Surrogate-model predictions

Q: What does ML-predicted r²SCAN+rVV10 give for I4/mcm Ta2Ni(211) on P21/m TaS3(10-1)?
A: The separation work is 2.75 J m-2.

Q: What does ML-predicted r²SCAN+rVV10 give for MgGeN2 (010) (Pna21) covered by W (110) (Im-3m) (remark: this method failed a lab check: work of separation)?
A: The separation work is 2.85 J m-2.

Q: What does ML-predicted r²SCAN+rVV10 give for GaPO4 (0001) (P3121) covered by Sr (10-10) (P63/mmc) (remark: this method failed a lab check: work of separation)?
A: The separation work is 3.2 J m-2.

Task: estimate the ML-predicted r²SCAN+rVV10 result for Fm-3m Ag(100) on P-6m2 LiPd(0001).
Answer: separation work 2.38 J m-2

Task: estimate the ML-predicted r²SCAN+rVV10 result for AgInTe2 (110) (I-42d) covered by NaF (100) (Fm-3m).
Answer: separation work 0.23 J m-2

Task: estimate the ML-predicted r²SCAN+rVV10 result for Y4C5 (100) (Pbam) covered by Tc (0001) (P63/mmc).
Answer: separation work 2.16 J m-2

Task: estimate the ML-predicted r²SCAN+rVV10 result for Pm-3m YPd3(111) on I-42d CuInSe2(103) (remark: this method failed a lab check: work of separation).
Answer: separation work 1.99 J m-2

Task: estimate the ML-predicted r²SCAN+rVV10 result for Os(0001) on LaPO4(001) (monazite structure) (remark: this method failed a lab check: a work of adhesion's change between two substrates).
Answer: ideal work of separation (W_sep) 1.01 J m-2